Estimates from a network trained on simulations for materials that may not exist (not calculations)

Rb$_{2}$RaAu$_{2}$S$_{3}$ [Pm], lithium on the radium site; ML-DD-RSH-CAM (remark: further charges may be stable); (−/0) charge transition level above the VBM: 0.94 eV
P-3m1 CaCd2As2(0001) on I41/amd In2S3(001); ML-r2SCAN+rVV10 with HSE06 band edges; valence-band edge of CaCd$_{2}$As$_{2}$ above that of In$_{2}$S$_{3}$: 1.68 eV
two-layer Co(OH)$_{2}$; ML-r2SCAN+rVV10 (remark: this method failed a lab check); separation work: 0.621 J/m^2
interface between Li (110) and YF$_{3}$ (111); ML-r2SCAN+rVV10 with HSE06 band edges; n-type Schottky barrier height: 2.31 eV